According to ML-HSE06, RuAlAs (Cmce) has an estimated band gap of 0.00 eV.
At the ML-GW (G0W0 from r²SCAN) level, hexagonal indium monosulfide (#187) shows an estimated band gap of 1.89 eV.
According to ML-HSE06, Ba12Mg6Sb4As2S9 (C2/m) has an estimated band gap of 1.45 eV.
At the ML-HSE06 level, SrZnSnF6 (P312) shows an estimated band gap of 4.88 eV.
At the ML-evGW0 level, Ba2Ca2Zn3Cd2As2P4 (C2/m) shows an estimated band gap of 1.36 eV.
According to ML-HSE06, Tl2BaNp3O12 (R-3m) has an estimated band gap of 2.55 eV.
At the ML-HSE06 level, Ba4Si3Br2 (P21/c) shows an estimated band gap of 0.07 eV.
According to ML-DD-r²SCANH with spin-orbit coupling, Cs4Li4SeMo3O16 (Cm) has an estimated band gap of 7.66 eV.
According to ML-HSE06, monoclinic CaNaP (#11) has an estimated band gap of 2.09 eV.
According to ML-HSE06, monoclinic Tb₂Zn(MoO₄)₂·6H₂O (#14) (remark: 4f levels left out) has an estimated band gap of 4.94 eV.
At the ML model of an optimally tuned hybrid with spin-orbit coupling level, normal spinel manganese gallate shows an estimated band gap of 4.13 eV.
At the ML-GW (G0W0 from r²SCAN) level, cubic Mg₆PtO₈ (#225) shows an estimated band gap of 5.36 eV.
At the ML-HSE06 level, trigonal PdHfS₂ (#156) shows an estimated band gap of 1.34 eV.
At the ML-HSE06 level, rhombohedral Al₂Cd₂SbTe₂As (#160) shows an estimated band gap of 1.19 eV.
According to ML-DD-RSH-CAM with spin-orbit coupling, Al2Se2O9 (I-42m) has an estimated band gap of 8.26 eV.
At the ML-HSE06 level, Ag4Ni2F9 (C2/c) shows an estimated band gap of 0.00 eV.
At the ML-HSE06 level, triclinic K₃AuF₆ (#1) shows an estimated band gap of 4.12 eV.
According to ML-HSE06, NaCdIn5Cl10 (R3m) has an estimated band gap of 3.31 eV.
At the ML-HSE06 level, monoclinic C₁₀H₁₂CdO₈ (#15) shows an estimated band gap of 4.70 eV.
At the ML-HSE06 level, SrMn2NiO6 (C2221) shows an estimated band gap of 3.29 eV.
At the ML-DD-r²SCANH with spin-orbit coupling level, monoclinic K₅NaH₆ (#12) shows an estimated band gap of 6.28 eV.
At the ML-HSE06 level, triclinic NaLi₃Ge₂Br₈ (#2) shows an estimated band gap of 3.68 eV.
According to ML-HSE06, tetragonal B₄AsP₃ (#121) has an estimated band gap of 1.80 eV.
At the ML-HSE06 level, cubic LaRhRuGa (#216) shows an estimated band gap of 0.00 eV.
According to ML-DD-r²SCANH with spin-orbit coupling, orthorhombic CaMgZnO₃ (#71) has an estimated band gap of 5.35 eV.
At the ML-GW (G0W0 from r²SCAN) level, monoclinic Cu₂SnS₂ (#6) shows an estimated band gap of 0.92 eV.
According to ML-HSE06, triclinic Cs₇RbRu₈F₄₀ (#2) has an estimated band gap of 1.98 eV.
At the ML-HSE06 level, Ag5Cl5F2 (C2/m) shows an estimated band gap of 0.00 eV.
According to ML-HSE06, trigonal CsMnPuCl₆ (#149) has an estimated band gap of 3.49 eV.
At the ML-HSE06 level, monoclinic As₈H₈Cl₂CoN₄S₂ (#15) shows an estimated band gap of 2.76 eV.
At the ML-HSE06 level, ScAl2SiS4 (P-3m1) shows an estimated band gap of 1.43 eV.
At the ML-HSE06 level, monoclinic Fr₆Cd₃Si₂P₂Ir₂Pb₃ (#4) shows an estimated band gap of 0.77 eV.